Neural-network predictions for known or invented materials (not calculations):

an ML model of a dielectric-dependent hybrid with spin–orbit coupling predicts that the interface of KNb$_{0.25}$Ta$_{0.75}$O$_3$ with Sr$_{0.5}$Ca$_{0.5}$Sn$_{0.25}$Ti$_{0.75}$O$_3$, coherently strained to (001)-oriented Ba$_{0.5}$Ca$_{0.5}$HfO$_3$ (remark: this method failed a lab check) has a band offset CBM(Sr$_{0.5}$Ca$_{0.5}$Sn$_{0.25}$Ti$_{0.75}$O$_3$) − CBM(KTa$_{0.75}$Nb$_{0.25}$O$_3$) of 0.31 eV.
an ML model of a dielectric-dependent hybrid with spin–orbit coupling gives BaZrO3/La0.5Bi0.5ScO3 on SrSnO3(001) (remark: this method failed a lab check) a band offset CBM(La$_{0.5}$Bi$_{0.5}$ScO$_3$) − CBM(BaZrO$_3$) of -0.23 eV.